Surrogate-model predictions

Task: estimate the ML-predicted r2SCAN+rVV10 result for the V(110)/Ti-terminated orthorhombic perovskite-type CaTiO3(010) interface (remark: this method failed a lab check: a work of adhesion's change between two substrates).
Answer: work of separation (WoS) 2.82 J/m2

Q: What does ML-predicted r2SCAN+rVV10 give for the Fm-3m Th(100)/I41/a CaZnF4(001) interface (remark: this method failed a lab check: work of separation)?
A: The work of interfacial separation is 1.77 J/m2.

Task: estimate the ML-predicted r2SCAN+rVV10 result for the F-43m SiGe(110)/Fm-3m Na2S(111) interface.
Answer: work of interfacial separation 0.31 J/m2

Task: estimate the ML-predicted r2SCAN+rVV10 result for the Im-3m Mo(111)/Fd-3m LaRu2(100) interface.
Answer: work of interfacial separation 4.33 J/m2

Q: What does ML-predicted r2SCAN+rVV10 give for the I4/mmm La2BiO2(101)/Fm-3m ZrO2(111) interface (remark: this method failed a lab check: work of separation)?
A: The work of interfacial separation is 1.06 J/m2.

Task: estimate the ML-predicted r2SCAN+rVV10 result for the Nb(110)/MnP-type NiSi(210) interface (remark: this method has passed no lab check, and failed one on pairs that react).
Answer: work of separation (WoS) 3.71 J/m2

Task: estimate the ML-predicted r2SCAN+rVV10 result for P-3m1 Ni2In3(0001) on Fm-3m Ir(110).
Answer: work of interfacial separation 4.07 J/m2

Task: estimate the ML-predicted r2SCAN+rVV10 result for Fm-3m NiSi2(111) on Pm-3m Pd3Sn(111).
Answer: work of interfacial separation 2.68 J/m2

Task: estimate the ML-predicted r2SCAN+rVV10 result for the C2/m TaSb2(001)/P63/mmc Nb4AlC3(0001) interface.
Answer: work of interfacial separation 3.78 J/m2

Task: estimate the ML-predicted r2SCAN+rVV10 result for the La(111)/CrB-type TaB(101) interface (remark: this method has passed no lab check, and failed one on pairs that react).
Answer: work of separation (WoS) 2.99 J/m2

Task: estimate the ML-predicted r2SCAN+rVV10 result for the R-3 ZnPtF6(01-12)/P63/mmc BaNiO3(10-10) interface.
Answer: work of interfacial separation 0.92 J/m2

Task: estimate the ML-predicted r2SCAN+rVV10 result for P6/mmm ThNi2(0001) on C2/c CaGa4O7(100) (remark: this method failed a lab check: work of separation).
Answer: work of interfacial separation 2.6 J/m2

Task: estimate the ML-predicted r2SCAN+rVV10 result for Fm-3m Co2MnSn(100) on Pnma SrHfO3(010) (remark: this method failed a lab check: work of separation).
Answer: work of interfacial separation 2.39 J/m2

Q: What does ML-predicted r2SCAN+rVV10 give for the Pm-3m ZrIr3(100)/P3121 IrGe4(10-10) interface?
A: The work of interfacial separation is 4.27 J/m2.

Task: estimate the ML-predicted r2SCAN+rVV10 result for the Im-3m W(100)/F-43m Li2AgSb(110) interface (remark: this method failed a lab check: work of separation).
Answer: work of interfacial separation 2.44 J/m2

Q: What does ML-predicted r2SCAN+rVV10 give for Fm-3m TiN(100) on Fm-3m ZrO2(111) (remark: this method failed a lab check: work of separation)?
A: The work of interfacial separation is 1.55 J/m2.